Estimated by a model fitted to DFT

formula & space group & system & functional & remark & result \\
\hline
low quartz (O2Si) & - & pair made of an oxygen antisite on the silicon site and an oxygen vacancy defect (OSi–VO) & ML-estimated HSE06 & - & pair binding energy (positive = bound) for (O_Si–Vac_O)⁻² formed from O_Si⁻² + Vac_O⁰ 2.13 eV \\
diamond cubic Si & - & pair made of palladium at a substitutional site and selenium at a substitutional site (PdSi–SeSi) & ML-HSE06 & - & pair binding energy (positive = bound) for Fermi level in the middle of the gap 1.34 eV \\
o-HfO2 & Pca21 & pair made of oxygen-site silicon and a hafnium vacancy defect (SiO–VHf) & ML-HSE06 & shallow levels aren't counted & (0/+2) defect level above the top of the valence band 2.77 eV \\
wurtzite GaN & - & pair made of gallium-site copper and interstitial nitrogen (Cu_Ga–N_i) & ML-estimated HSE06 & - & pair binding energy (positive = bound) for (Cu_Ga–N_i)⁰ formed from Cu_Ga⁻¹ + N_i⁺¹ 1.9 eV \\
beta-Ga2O3 & C2/m & pair made of gallium-site aluminum and a nickel interstitial defect (Al_Ga–Ni_i) & estimated HSE06 & - & pair binding energy (positive = bound) for Fermi level at the host's own trapped hole's level 0.01 eV \\
3C-CSi & F-43m & pair made of silicon-site zinc and a nickel interstitial defect (Zn_Si–Ni_i) & surrogate HSE06 & - & pair binding energy (positive = bound) for (Zn_Si–Ni_i)⁺¹ formed from Zn_Si⁰ + Ni_i⁺¹ 1.53 eV \\
α-Al2O3 & R-3c & Na on Al's site next to Ti on Al's site & ML-estimated HSE06 & - & pair binding energy (positive = bound) for Fermi level in the middle of the gap 1.29 eV \\
CaF2 & Fm-3m & diffusion of the Y_Ca-Vac_Ca complex, fluorite-type, charge state -1 & ML-predicted r2SCAN & - & migration barrier 2.83 eV \\